Neural-network predictions for materials that may not exist (not calculations)

ML-DD-RSH-CAM with spin-orbit coupling run on orthorhombic sodium thallium tantalum oxide (NaTlTa2O7) in Imma finished: estimated E_g = 3.44 eV
ML-r²SCAN run on orthorhombic Ni3SnBAs3 in Pmmm finished: orientation-averaged linear expansion coefficient α(300 K) = 11.6 ×10⁻⁶ K⁻¹
ML-r²SCAN+rVV10 with HSE06 band edges run on monolayer Bi2Se3 on NiSi2(110) (remark: this method failed a lab check) finished: E_c − E_F at the interface = -0.69 eV
an ML model of a dielectric-dependent hybrid + spin-orbit coupling run on AgNbO3/BiScO3 on K0.5Na0.5NbO3(001) (remark: this method failed a lab check) finished: CBM of BiScO3 relative to AgNbO3 = 1.36 eV
ML-r²SCAN+rVV10 with HSE06 band edges run on PdTe2/GaSe monolayer junction (remark: this method failed a lab check) finished: E_c − E_F at the interface = 1.32 eV
ML-r²SCAN run on rhombohedral Sc5Sn4Te3Se2 in R-3m finished: rigidity modulus = 28.5 GPa
ML-r²SCAN+rVV10 run on TiAl(101)/KBr(001) (rock salt structure) interface (remark: this method failed a lab check) finished: reversible work per unit area to separate the interface into two free surfaces = 0.38 J m⁻²
ML-HSE06 run on monoclinic barium tantalum oxide (Ba2Ta2O7) in P21, (10-1) facet, from the bulk band edges finished: VBM depth below vacuum = 6.53 eV
ML-r²SCAN run on hexagonal La-Y-Sc compound LaY6Sc2 in P-62m, Y–Sc exchange defect, charge: 0 finished: E_f (close antisite pair) = 0.14 eV
ML-r²SCAN run on crystalline Tc–a-ZrO2 interface (remark: a learned potential made the glass; this method failed a lab check) finished: metal gate effective work function = 4.24 eV
ML-r²SCAN run on monoclinic Ag2SrGeS4 in Pc finished: electron effective mass = 0.275 m_e
ML-r²SCAN+rVV10 with HSE06 band edges run on trigonal PtS2(0001)/rhombohedral CrCl3(0001) interface finished: VBM of PtS2 relative to CrCl3 = 2.49 eV